Estimates, from a fitted model

# ML-estimated Debye temperature [kelvins]
Ce₂TeP₂O | 250
Zr₃SiC₂ | 600
GdB2PRh2 | 370
SrRh₀.₅₃Al₀.₄₇Ge | 270
SrAg2Sb2 | 180
Sc₃LuGe₁₂ [Pm3̄m] | 340
GaInAlP₃ | 390
YGe₃ | 330
NbTi₅Sb₃ | 320
TiLa | 190
ZnSrSbF | 230
HgI₀.₈Cl₁.₂ | 100
Mo₂AlN | 480
Yb₃LuSiSn₉Au | 200
BaFe₂Te₀.₁₆Se₁.₈₄O | 230
EuPd0.6Pt3.4Sn12 | 190
Cr₀.₉₆Ti₀.₀₄ | 610
LaSc₀.₃Co₀.₇O₃ | 440
Na₀.₉₅Ni₁.₈₆Te₁.₉O₀.₁ | 170
Ag2.6Ga0.4 [P-62m] | 220
La5Pd3 | 150
LaSb12Pd4 | 220
MnGePdRu | 280
V₂Ti | 290